Estimates, from a fitted model

Columns: ML-estimated elastic constant C33 [GPa]; ML-estimated volume per atom [Å³ per atom]; ML-estimated polycrystalline bulk modulus [GPa]; ML-estimated total thermal conductivity [W/(m K)]
EuCuAl$_{3}$: 130, 19.52, 70, 30
K$_{3}$PO$_{3}$: 63, 18.53, 30.7, 1.6
SrMg(GeO$_{3}$)$_{2}$ (R$\bar{3}$): 200, 12.64, 108, 4.0
Mg$_{0.056}$Nb$_{0.0028}$Hf$_{0.0532}$Al$_{0.888}$N: 330, 10.83, 192, 12
Sr4CoI3F8: 46, 20.4, 38.3, 1.3
Ga0.92Gd0.08AsO4: 100, 13.70, 45.0, 4.4
Mg0.98Fe0.02O2H2: 50, 8.13, 42.1, 14
AlSe: 32, 24.3, 30.1, 14
potassium lutetium tetrafluoride (KLuF4): 100, 15.43, 54, 3.0
Ti$_{0.95}$Ta$_{0.05}$B$_{1.97}$: 450, 8.63, 252, 100
CaZn(CO$_{3}$)$_{2}$: 120, 10.60, 98, 3.1
Sr$_{3}$PN: 120, 25.3, 56, 2.1
Al5Ge3: 130, 18.86, 71, 26
Mn$_{3}$Mo$_{2}$N$_{6}$: 320, 12.31, 130, 10
Sn$_{0.8}$Ge$_{0.2}$O$_{2}$: 450, 11.31, 215, 32
Si2Pt3: 340, 14.87, 214, 31